crystal & system & theory & solution energy relative to the elemental solute [eV] \\
\hline
Pt & Ga at infinite dilution & ML-r2SCAN & -1.84 \\